A fitted model's guesses for known or invented materials.

We ran ML-r2SCAN with HSE06 band edges on Al on the Sc site (Al(Sc)) in orthorhombic Sc₂SeS₂ [No. 71] (remark: further charges may be stable) and found that its transition level above valence band (+1/0) is 0.01 eV.
We ran ML-PBEsol with spin–orbit coupling on tetragonal TiN₂ [No. 140] and found that its phonon-limited resistivity at 300 K is 32.1 μΩ cm.
We ran ML-r2SCAN+rVV10 on the W(111)/1L-WSi₂N₄ junction and found that its unrelaxed work of separation is 0.48 J/m².
We ran ML-r2SCAN with hybrid band edges on amorphous Al0.7P0.3O1.8 on InP (remark: a learned potential made the glass; this method failed a lab check) and found that its electron barrier is 3.92 eV.
When trigonal CaI₂ [No. 164] is calculated with ML-r2SCAN+rVV10, the mean lattice thermal conductivity with one isotope of each element at 300 K by the Boltzmann equation in r2SCAN is 2.30 W/(m K).
When rhombohedral Co₃NiSb₃S₅ [No. 146] is calculated with ML-HSE06 hybrid DFT, the predicted band gap is 0.15 eV.
When the (100) facet of monoclinic IrGeAs [No. 14] is calculated with ML-r2SCAN meta-GGA, the work function is 4.90 eV.
When tetragonal V₈Y₄S₁₃ [No. 118] is calculated with ML-vdW-DF3-opt2, the formation energy is -1.46 eV per atom.